Approximate values from a learned model for known or invented materials:

2L-SbMoS4 was studied in ML-r²SCAN+rVV10 (remark: this method failed a lab check), where its work of separation W_sep equals 0.319 J m⁻².
2L-TaOsS4 was studied in ML-r²SCAN+rVV10 (remark: this method failed a lab check), where its work of separation W_sep equals 0.362 J m⁻².
Within ML-r²SCAN+rVV10, bilayer AlO(OH) (remark: this method failed a lab check) is found to have a work of separation W_sep of 0.931 J m⁻².
2L-HfZrS6 was studied in ML-r²SCAN+rVV10 (remark: this method failed a lab check), where its work of separation W_sep equals 0.325 J m⁻².